Machine-learning estimates, not calculations

According to surrogate r²SCAN+rVV10, rhombohedral CuInO<sub>2</sub>(01-12) with a tetragonal TaAs(101) overlayer (remark: this method failed a lab check: work of separation) has a work of separation (WoS) of 2.26 J/m2.

At the surrogate r²SCAN+rVV10 level, L21 Co<sub>2</sub>FeAl(111) with a fcc Pd(110) overlayer shows a work of separation (WoS) of 3.95 J/m2.

According to surrogate r²SCAN+rVV10, tetragonal TaTe<sub>4</sub>(100) with a hexagonal Re(0001) overlayer has a work of separation (WoS) of 1.32 J/m2.

According to surrogate r²SCAN+rVV10, orthorhombic W<sub>2</sub>C(111) with a fcc Ni(100) overlayer has a work of separation (WoS) of 4.63 J/m2.

At the surrogate r²SCAN+rVV10 level, CuAu(101) on NbB(010) (CrB structure) (remark: this method has passed no lab check, and failed one on pairs that react) shows an interfacial cleavage energy of 3.51 J/m2.

According to surrogate r²SCAN+rVV10, the NbO(110)/RuAl(110) interface (remark: this method has passed no lab check, and failed one on pairs that react) has an interfacial cleavage energy of 3.44 J/m2.

According to surrogate r²SCAN+rVV10, Fm-3m Ag(110) on Fm-3m SrF2(111) (remark: this method failed a lab check: work of separation) has a work of separation (WoS) of 0.43 J/m2.

According to surrogate r²SCAN+rVV10, Fm-3m ZrO2(111) on R3m MoS2(0001) has a work of separation (WoS) of 0.38 J/m2.

According to surrogate r²SCAN+rVV10, L21 Co<sub>2</sub>MnAl(110) with a cubic SrTl(110) overlayer has a work of separation (WoS) of 2.31 J/m2.

At the surrogate r²SCAN+rVV10 level, hexagonal Zr<sub>5</sub>Al<sub>3</sub>C(10-10) with an orthorhombic ZrGe<sub>2</sub>(010) overlayer shows a work of separation (WoS) of 3.35 J/m2.

According to surrogate r²SCAN+rVV10, tetragonal Sr<sub>4</sub>As<sub>2</sub>O(001) with a η′-Cu<sub>6</sub>Sn<sub>5</sub>(100) overlayer (remark: this method failed a lab check: work of separation) has a work of separation (WoS) of 1.1 J/m2.

According to surrogate r²SCAN+rVV10, TiSi<sub>2</sub>(111) (Fddd) with a cubic SrMg(100) overlayer has a work of separation (WoS) of 1.86 J/m2.

According to surrogate r²SCAN+rVV10, the C54-type TiSi<sub>2</sub>(010)/Y(0001) interface (remark: this method has passed no lab check, and failed one on pairs that react) has an interfacial cleavage energy of 3.02 J/m2.

According to surrogate r²SCAN+rVV10, R-3m RbSmS2(0001) on P-3m1 CaMg2Sb2(10-11) has a work of separation (WoS) of 0.25 J/m2.

According to surrogate r²SCAN+rVV10, orthorhombic NiSi(111) with a bcc Mo(110) overlayer has a work of separation (WoS) of 4.47 J/m2.

According to surrogate r²SCAN+rVV10, hexagonal CuScO<sub>2</sub>(11-22) with a tetragonal CuGaSe<sub>2</sub>(101) overlayer has a work of separation (WoS) of 1.34 J/m2.

According to surrogate r²SCAN+rVV10, hexagonal WS<sub>2</sub>(0001) with a monoclinic NbSb<sub>2</sub>(10-1) overlayer (remark: this method failed a lab check: work of separation) has a work of separation (WoS) of 0.29 J/m2.

According to surrogate r²SCAN+rVV10, cubic CoSi(100) with a fcc Co(110) overlayer has a work of separation (WoS) of 3.54 J/m2.

At the surrogate r²SCAN+rVV10 level, the Si-terminated RuSi(111)/Al<sub>3</sub>Sc(111) interface (remark: this method has passed no lab check, and failed one on pairs that react) shows an interfacial cleavage energy of 2.57 J/m2.

According to surrogate r²SCAN+rVV10, cubic Ir(111) with a hexagonal AlB<sub>2</sub>(0001) overlayer has a work of separation (WoS) of 5.38 J/m2.

According to surrogate r²SCAN+rVV10, cubic RuAl(100) with a cubic LaSb(100) overlayer has a work of separation (WoS) of 3.31 J/m2.

At the surrogate r²SCAN+rVV10 level, Ni(111) on PbO(001) (litharge structure) (remark: this method failed a lab check: a work of adhesion's change between two substrates) shows an interfacial cleavage energy of 1.13 J/m2.

According to surrogate r²SCAN+rVV10, layered antiperovskite Na<sub>4</sub>OI<sub>2</sub>(001) with an orthorhombic Nb<sub>5</sub>B<sub>6</sub>(010) overlayer (remark: this method failed a lab check: work of separation) has a work of separation (WoS) of 0.68 J/m2.

At the surrogate r²SCAN+rVV10 level, orthorhombic GeSe(001) with a bcc Mo(111) overlayer (remark: this method failed a lab check: work of separation) shows a work of separation (WoS) of 2.88 J/m2.